Estimates, from a fitted model

# ML-estimated linear thermal expansion coefficient [ppm/K]; ML-estimated formation energy [eV atom⁻¹]; ML-estimated polycrystalline bulk modulus [GPa]; ML-estimated thermal conductivity [W/(m K)]
RbNaYb$_{2}$W$_{2}$O$_{10}$ = 10 -2.88 92 2.57
AgAlGe$_{2}$O$_{6}$ = 5.8 -2.05 122 2.86
RuO(SeO$_{4}$) = 15 -0.82 41.5 5.5
La0.15Ga1.85O3 = 8 -2.36 185 4.50
Ta$_{2}$S$_{5}$ = 12 -1.01 41.2 2.99
cubic Si$_{0.8}$Al$_{0.2}$ (space group Fd$\bar{3}$m, no. 227) = 5.5 0.02 90 15.0
SnIn6B10 = 12 0.13 113 30.4
Nb$_{0.8}$Ta$_{0.2}$C$_{0.98}$ = 7.4 -0.73 307 49.9